Predictions of a model fitted to DFT for known or invented materials

We ran ML-r²SCAN+rVV10 on KTlSe [P1] and found that its hole mass is 1.4 m0.